Rough figures, taken from calculations and perturbed at random.

Question: For F on O's site next to F on O's site in ZrSiO4 (I41/amd), what is the lowest obtained energy ΔE_min at 4.92 Å defect spacing and charge +2, measured from the closest-pair configuration in approximate r²SCAN? Answer: 0.07 eV.
The Schottky barrier to the valence band that approximate r²SCAN with HSE06 band edges assigns to SiGe(110) with an YPb₂ overlayer (remark: this method failed its lab check) is about 0.60 eV.
We consider a Si₀.₉Ga₀.₁O₁.₆₇N₀.₁₉/4H-SiC stack (remark: a learned potential made the glass; this method failed a lab check: barrier for electrons), for which the approximate r²SCAN with hybrid band edges ΔE_c (Si₀.₉Ga₀.₁O₁.₆₇N₀.₁₉ relative to 4H-SiC) is 2.29 eV.
We consider Al on Zr's site next to Al on Zr's site in HfZrO4 (Pc, an ordered alloy) (remark: the host may rearrange around Al_Zr–Al_Zr(0)), for which the approximate r²SCAN association energy for Al_{Zr}⁰ + Al_{Zr}⁰ -> (Al_{Zr}-Al_{Zr})⁰ (energy cost of separating the pair) is 0.78 eV.
In this work, the band offset CBM(AlAs₀.₇₅Sb₀.₂₅) − CBM(Si₀.₀₃₁₂₅Ge₀.₉₆₈₇₅) for Si0.03125Ge0.96875/AlAs0.75Sb0.25 on Ge(110) (remark: this method failed a lab check: barrier for electrons) at the approximate HSE06 + spin-orbit coupling level is about -0.13 eV.
Question: For Pt migration by the vacancy mechanism in Rh (Fm-3m, fcc, on Rh's site, paired with a vacancy of Rh), what is the diffusivity activation energy E_A in approximate r²SCAN? Answer: about 3.22 eV.
Going by approximate HSE, the association energy for Fermi level in the middle of the gap (energy cost of separating the pair) for a sulfur–scandium defect pair (S_{N}–Sc_{Ga}) in wurtzite gallium nitride should be about -0.2 eV.
According to approximate HSE, the [0 0 1] migration barrier for Cu migration by the interstitial mechanism in TiO2 (P42/mnm, rutile, charge +2, unpaired electrons: 1) equals about 0.4 eV.
Going by approximate HSE, the E_mig for 3D diffusion for V_{Si}-mediated Bi_{Si} diffusion in silicon carbide (F4̄3m, 3C, charge state 0, unpaired electrons: 1) (remark: The lowest form's or the saddle's largest moves, in the smaller cell and then in HSE06, add up to over 0.8 Å, so HSE06's value is less sure) should be about 5.9 eV.
Entry for a phosphorus–vacancy defect pair (P_{S}–V_{Mo}) in 2H-molybdenum disulfide (remark: P_S–v_Mo(0) can rearrange into a lower defect; P_S–v_Mo can rearrange into a lower defect): approximate HSE association energy for Fermi level at the valence band maximum (energy cost of separating the pair) = 1.98 eV.
